A fitted model's guesses for materials that may not exist (not first-principles results)

[ML-DFT (r2SCAN)] hafnium metal (Hf) (P6_3/mmc), dilute Au dopant: impurity solution energy relative to its pure element = -0.46 eV
[ML-r2SCAN+rVV10] glassy Ge62B38 (density 2.115 g/cm³) (remark: a learned potential made the glass): formation energy per atom (E_form) = 0.38 eV atom⁻¹
[ML-DFT (r2SCAN)] Ti2Pd3Cu (P4mm), neutral Pd vacancy, Pd-rich: formation energy = 2.11 eV
[ML-r2SCAN with HSE06 band edges] tellurium(IV) oxide (TeO2) (P2_12_12_1), N dopant on a Te site (N_Te), in the growth that favours it most (remark: further charges may be stable): defect formation enthalpy with the Fermi energy at midgap = 3.40 eV